Machine-learning estimates, not calculations

{"compound": "film of ZrTe3(10-1) (P2_1/m) on RuIn3(101) (P4_2/mnm)", "method": "ML-r2SCAN+rVV10", "remark": "this method failed a lab check: work of separation", "interfacial work of separation [J/m2]": 1.28}
{"compound": "P4/mmm TiAlN2(110) [rock salt (100)] on P4/nmm TaMoN(001)", "method": "ML-r2SCAN+rVV10", "interfacial work of separation [J/m2]": 1.27}
{"compound": "P3121 Te(10-10) on R-3m RbNdO2(0001)", "method": "ML-r2SCAN+rVV10", "interfacial work of separation [J/m2]": 0.46}
{"compound": "film of Pt(111) (Fm-3m) on SrCuAs(11-20) (P6_3/mmc)", "method": "ML-r2SCAN+rVV10", "remark": "this method failed a lab check: work of separation", "interfacial work of separation [J/m2]": 2.66}
{"compound": "film of V8N(100) (P4_2/mnm) on LiAlGe(110) (F-43m)", "method": "ML-r2SCAN+rVV10", "remark": "this method failed a lab check: work of separation", "interfacial work of separation [J/m2]": 3.37}
{"compound": "film of MnIr(110) (P4/mmm) on Mo2C(101) (Pbcn)", "method": "ML-r2SCAN+rVV10", "interfacial work of separation [J/m2]": 4.25}
{"compound": "film of TiRe(100) (Pm-3m) on Ar(110) (Fm-3m)", "method": "ML-r2SCAN+rVV10", "remark": "this method failed a lab check: work of separation", "interfacial work of separation [J/m2]": 0.23}
{"compound": "film of Mo5Ge3(110) (I4/mcm) on AlTaO4(010) (Pbcn)", "method": "ML-r2SCAN+rVV10", "remark": "this method failed a lab check: work of separation", "interfacial work of separation [J/m2]": 1.49}
{"compound": "P63/mmc Sr(0001) on P63/mmc AuSn(10-10)", "method": "ML-r2SCAN+rVV10", "interfacial work of separation [J/m2]": 1.81}
{"compound": "F-43m GaSb(110) on Imma NiFe2O4(100) [spinel (110)]", "method": "ML-r2SCAN+rVV10", "interfacial work of separation [J/m2]": 1.48}
{"compound": "film of Li(111) (Im-3m) on VFeSb(100) (F-43m)", "method": "ML-r2SCAN+rVV10", "remark": "this method failed a lab check: work of separation", "interfacial work of separation [J/m2]": 1.93}
{"compound": "film of RuSb2(010) (Pnnm) on YNiSb(110) (F-43m)", "method": "ML-r2SCAN+rVV10", "interfacial work of separation [J/m2]": 1.49}